{"formula": "K3AuO(110) (Pm-3m) on top of Sr3BiN(110) (Pm-3m)", "xc": "ML-r²SCAN+rVV10 with HSE06 band edges", "valence band offset ΔE_v (positive if lower in Sr3BiN) [eV]": -1.54}
{"formula": "Mg2Ge(111) (Fm-3m) on top of NaMgAs(001) (P4/nmm)", "xc": "ML-r²SCAN+rVV10 with HSE06 band edges", "valence band offset ΔE_v (positive if lower in NaMgAs) [eV]": 1.24}
{"formula": "Gd3NbO7(100) (Cmcm) on top of Si(100) (Fd-3m)", "xc": "ML-r²SCAN+rVV10 with HSE06 band edges", "remark": "4f levels left out", "valence band offset ΔE_v (positive if lower in Si) [eV]": -3.41}
{"formula": "Rb2CaH4(001) (I4/mmm) on top of BaSnO3(110) (Pm-3m)", "xc": "ML-r²SCAN+rVV10 with HSE06 band edges", "valence band offset ΔE_v (positive if lower in BaSnO3) [eV]": 1.98}
{"formula": "F-43m LiZnN(110) on Pm-3m SrTiO3(100)", "xc": "ML-r²SCAN+rVV10 with HSE06 band edges", "valence band offset ΔE_v (positive if lower in SrTiO3) [eV]": 1.75}
{"formula": "Fm-3m LiI(100) on Pbam Bi2Al4O9(100)", "xc": "ML-r²SCAN+rVV10 with HSE06 band edges", "valence band offset ΔE_v (positive if lower in Bi2Al4O9) [eV]": 0.56}
{"formula": "CsN3(100) (I4/mcm) on top of Sn(100) (Fd-3m)", "xc": "ML-r²SCAN+rVV10 with HSE06 band edges", "valence band offset ΔE_v (positive if lower in Sn) [eV]": -3.28}
{"formula": "GaSe(0001) (P-6m2) on top of Ba2NF(01-12) (R-3m)", "xc": "ML-r²SCAN+rVV10 with HSE06 band edges", "valence band offset ΔE_v (positive if lower in Ba2NF) [eV]": -1.09}
{"formula": "MgGeN2(010) (Pna2_1) on top of Cu3NbS4(110) (P-43m)", "xc": "ML-r²SCAN+rVV10 with HSE06 band edges", "valence band offset ΔE_v (positive if lower in Cu3NbS4) [eV]": -0.80}
{"formula": "P21/m HfSe3(001) on Pmn21 Cu3AsS4(110)", "xc": "ML-r²SCAN+rVV10 with HSE06 band edges", "valence band offset ΔE_v (positive if lower in Cu3AsS4) [eV]": -0.16}
{"formula": "BaO(100) (Fm-3m) on top of GdScO3(100) (Pnma)", "xc": "ML-r²SCAN+rVV10 with HSE06 band edges", "remark": "4f levels left out", "valence band offset ΔE_v (positive if lower in GdScO3) [eV]": 1.21}
{"formula": "TmOI(001) (P4/nmm) on top of GaP(110) (F-43m)", "xc": "ML-r²SCAN+rVV10 with HSE06 band edges", "remark": "4f levels left out", "valence band offset ΔE_v (positive if lower in GaP) [eV]": -0.97}
{"formula": "HfS2(0001) (P-3m1) on top of BiI3(0001) (R-3)", "xc": "ML-r²SCAN+rVV10 with HSE06 band edges", "valence band offset ΔE_v (positive if lower in BiI3) [eV]": -0.19}
{"formula": "CaO(100) (Fm-3m) on top of MnPS3(001) (C2/m)", "xc": "ML-r²SCAN+rVV10 with HSE06 band edges", "valence band offset ΔE_v (positive if lower in MnPS3) [eV]": 1.28}
{"formula": "Pmn21 Cu2MgSiS4(010) on P63mc CdSe(0001)B, fit 2", "xc": "ML-r²SCAN+rVV10 with HSE06 band edges", "valence band offset ΔE_v (positive if lower in CdSe) [eV]": -0.04}
{"formula": "Si3N4(10-10) (P6_3/m) on top of AlAs(100) (F-43m)", "xc": "ML-r²SCAN+rVV10 with HSE06 band edges", "valence band offset ΔE_v (positive if lower in AlAs) [eV]": -1.35}